Estimated by a model fitted to DFT

We ran ML-predicted HSE06 on Li on Hf's site next to a vacancy of O in monoclinic HfO2 and found that its binding energy evaluated at the host's own trapped hole's level is 0.64 eV. We ran ML-estimated HSE06 on Na on Si's site next to interstitial Fe in α-quartz SiO2 and found that its binding energy (Fermi level at the conduction band's bottom) is 0.89 eV. When the P-on-Si substitution and a single Cl interstitial on neighbouring sites in 4H-SiC is calculated with ML-estimated HSE06, the energy gain upon P_Si(+1) + Cl_i(+1) → P_Si–Cl_i(+2) is -0.32 eV. We ran surrogate HSE06 on I on O's site next to a vacancy of Ge in rutile GeO2 and found that its complex binding energy for total charge +3 is 5.93 eV.